ZrNi on 3C-SiC(110)
functional: ML-r²SCAN
interface energy: 1.58 J/m²

lanthanum oxide (0001) (P-3m1) on beryllium sulfide (110) (F-43m)
functional: ML-r²SCAN+rVV10
remark: this method failed a lab check
work of separation: 1.14 J/m²

potassium tantalum oxide (Cc, monoclinic)
functional: ML-r²SCAN
static dielectric constant κ: 49.9

MgAg3Ga2 (Cmmm, orthorhombic)
functional: ML-r²SCAN
remark: without LO-TO splitting
highest-frequency Γ mode without LO–TO splitting: 225 cm^-1

La2MgIrO6 (P21/c)
functional: ML-PBEsol+U
static dielectric constant κ: 22.0

LaPb3(110) (Pm-3m) on aluminum arsenide (110) (F-43m)
functional: ML-r²SCAN+rVV10
remark: this method failed a lab check
work of separation: 0.98 J/m²

P63/mmc Mo2GaC(0001) on P63/mmc WS2(0001)
functional: ML-r²SCAN+rVV10 with HSE06 band edges
remark: this method failed a lab check
electron barrier height: 0.62 eV

glassy aluminum silicon boron phosphorus oxide (Al0.39Si0.3B0.16P0.15O1.8)
functional: ML-r²SCAN+rVV10
remark: a learned potential made the glass
density: 2.38 g/cm^3

Hg2SnF8 (P43212, tetragonal)
functional: ML-HSE06
predicted band gap E_g: 3.58 eV

TiFe2TeO6F2 (P21/m, monoclinic)
functional: ML-r²SCAN+U
electron band mass: 10.6 m0

WCo3Fe2 (P4/mmm), (112) surface
functional: ML-r²SCAN
*H2O adsorption energy ΔE from r2SCAN: -0.74 eV

copper(001)/barium tungstate (101) interface
functional: ML-r²SCAN+rVV10 with HSE06 band edges
electron barrier height: 2.44 eV

silver(110) (Fm-3m) on PZT 50/50 (110) (I4mm) [perovskite (100)]
functional: ML-r²SCAN+rVV10
remark: this method failed a lab check
work of separation: 1.03 J/m²

Sr2Y2Se5 (P-1, triclinic)
functional: ML-r²SCAN
predicted band gap E_g: 2.19 eV

Ho3NS3 (C2/c)
functional: ML-HSE06
remark: 4f levels left out
predicted band gap E_g: 2.72 eV

La(111) on AlF3(11−20) (rhombohedral trifluoride structure)
functional: ML-r²SCAN+rVV10 with HSE06 band edges
electron barrier height: 2.31 eV

LiPd3O4 (Cmm2)
functional: ML-r²SCAN+U
bulk elastic modulus: 154 GPa

Ba3Ni4P12Rh2 (I23, cubic)
functional: ML-r²SCAN
shear modulus G: 63 GPa

cadmium selenide/indium arsenide heterojunction, pseudomorphic on GaSb(110)
functional: ML-HSE06 + SOC
remark: this method failed a lab check
band offset CBM(InAs) − CBM(CdSe): -0.32 eV

Au2Be(105) (I4/mmm, tetragonal)
functional: ML-r²SCAN
electron work function: 5.05 eV

Fm-3m Ag(100) on I-4 ZnAl2Se4(100)
functional: ML-r²SCAN+rVV10 with HSE06 band edges
remark: this method failed a lab check
electron barrier height: 1.46 eV

NdYO2(O2) (Cm, monoclinic)
functional: ML-r²SCAN
m_h: 2.35 m0

BaHfxTi1−xO3 (x = 0.5)/lanthanum yttrium oxide heterojunction, pseudomorphic on SrZrO3(001)
functional: an ML model of a dielectric-dependent hybrid + SOC
remark: this method failed a lab check
band offset CBM(LaYO3) − CBM(BaHf0.5Ti0.5O3): 2.67 eV

CaCdZrTiO6 (P42)
functional: ML-PBEsol+U, on the structure from r²SCAN
high-frequency dielectric constant ε_∞: 5.53

Ca3Ti2Ge2Mo3O20(010) (C2/c, monoclinic)
functional: ML-r²SCAN
surface energy per unit area: 0.72 J/m²

LiCo2S4 (Fd-3m, cubic)
functional: ML-PBEsol + SOC
bulk resistivity at room temperature: 116 μΩ·cm

Ti2TcAl (Cmcm, orthorhombic)
functional: ML-r²SCAN
bulk resistivity at room temperature: 42.5 μΩ·cm

Cu2ZnSiSe2S2 (C2, monoclinic), substitutional Ca on the Cu site
functional: an ML model of the study of a defect (r²SCAN, against HSE06's band edges)
remark: further charges may be stable
defect formation energy at mid-gap under the most favorable growth conditions: 2.13 eV

amorphous In69Ge27Sn4 oxide
functional: ML-r²SCAN+rVV10
remark: a learned potential made the glass
density: 6.25 g/cm^3

gold(111)/scandium phosphate (100) interface
functional: ML-r²SCAN+rVV10 with HSE06 band edges
electron barrier height: 2.59 eV

Ir(001) on Sr-ended SrMoO3(001) (cubic perovskite structure)
functional: ML-r²SCAN+rVV10
remark: this method failed a lab check
work of separation: 2.02 J/m²

SiSb(107) (I41md, tetragonal)
functional: ML-r²SCAN
surface energy per unit area: 0.45 J/m²